# Surrogate-model predictions for possibly hypothetical materials

an ML model of the study of adsorption in HSE06+D4 (starting from r²SCAN's structures) predicts that the (001) surface of ZnGaAlO4 in Imma has an adsorption energy of F by HSE06+D4 of 1.01 eV.